{"formula": "Re(0001) contact to 1L PtTe₂", "xc": "ML-r²SCAN+rVV10", "unrelaxed work of separation [J/m²]": 1.73}
{"formula": "InSr₅Zn₄", "sg": "P4/mmm, #123", "xc": "ML-r²SCAN", "plasma frequency [eV]": 4.63}
{"formula": "(001) GaLaMn₂Ni₈ surface", "sg": "P2/m, #10", "xc": "ML-r²SCAN", "surface energy [J/m2]": 1.74}
{"formula": "Y4In8CuAu7", "sg": "P-31m", "xc": "ML-r²SCAN", "shear modulus [GPa]": 27.3}
{"formula": "amorphous (SiO₂)₀.₇₆(TiO₂)₀.₂(HfO₂)₀.₀₄", "xc": "ML-r²SCAN", "remark": "a learned potential made the glass", "static dielectric constant": 5.44}
{"formula": "GaMgO₄Y", "sg": "Pnma, #62", "case": "(Y_Ga + Ga_Y) defect complex, charge: 0", "xc": "ML-r²SCAN", "energy to exchange two nearby atoms [eV]": 1.59}
{"formula": "amorphous Zn54In31Sn15 oxide", "xc": "ML-r²SCAN+rVV10", "remark": "a learned potential made the glass", "density [g/cm³]": 6.28}
{"formula": "Ti2Pd3 on CdSe(0001)", "xc": "ML-r²SCAN with HSE06 band edges", "remark": "this method failed a lab check", "electron barrier [eV]": -0.36}
{"formula": "B₂CaO₆Te", "sg": "P-31c, #163", "xc": "ML-HSE", "predicted band gap [eV]": 4.07}
{"formula": "BaCu₃Eu₂Se₉Sr₃", "sg": "Cmcm, #63", "xc": "ML-r²SCAN+rVV10", "formation energy [eV/atom]": -1.68}
{"formula": "(001) Pt₇RhZr₂ surface", "sg": "Amm2, #38", "xc": "ML-RPBE", "adsorption energy of N by RPBE [eV]": 0.57}
{"formula": "O₆PdPtSr₂", "sg": "R-3, #148", "xc": "ML-r²SCAN", "electron effective mass [m_e]": 1.17}
{"formula": "BaSnO₃(110) with a LiC(112) overlayer", "xc": "ML-r²SCAN+rVV10 with HSE06 band edges", "valence offset (film less substrate) [eV]": 0.32}
{"formula": "Au₂LaNZn₂", "sg": "P4/mmm, #123", "case": "diffusion of interstitial Au, path: the easiest", "xc": "ML-r²SCAN on a learned potential's paths", "migration barrier [eV]": 0.36}
{"formula": "amorphous (Al₂O₃)₀.₂₅₄(SiO₂)₀.₃₆₆(Ta₂O₅)₀.₁₅₅(MgO)₀.₂₂₅", "xc": "an ML model of a learned potential", "density [g/cm³]": 4.01}
{"formula": "HfN(100) deposited on K₂Pt(110)", "xc": "ML-r²SCAN+rVV10", "remark": "this method failed a lab check", "work of separation [J/m²]": 1.30}
{"formula": "Bi₄I₉Mn", "sg": "P2/c, #13", "xc": "ML-r²SCAN", "shear modulus [GPa]": 5.0}
{"formula": "SO3", "sg": "P63/m", "case": "at 300 K", "xc": "ML-r²SCAN", "isotopically pure lattice thermal conductivity [W/(m K)]": 2.84}
{"formula": "C₆H₁₅SAs", "sg": "Pbam, #55", "xc": "ML-HSE", "predicted band gap [eV]": 4.73}
{"formula": "AcCo14Pd4", "sg": "P-1", "case": "(01-1) surface", "xc": "ML-r²SCAN", "work function [eV]": 4.01}
{"formula": "amorphous Hf64Si30Nb6 oxide", "xc": "ML-r²SCAN+rVV10", "remark": "a learned potential made the glass", "formation energy [eV/atom]": -3.41}
{"formula": "(100) NZr₂ surface", "sg": "I4₁/amd, #141", "xc": "ML-r²SCAN", "adsorption energy of F by r2SCAN [eV]": -2.82}
{"formula": "O₇Ra₂Ta₂", "sg": "Cmcm, #63", "case": "Ba dopant on a Ra site (Ba_Ra)", "xc": "ML-DD-RSH-CAM", "remark": "further charges may be stable", "transition level above valence band (0/-1) [eV]": 5.52}
{"formula": "AgGa5Bi", "sg": "P4/mmm", "case": "(001) surface", "xc": "ML-r²SCAN", "work function [eV]": 4.19}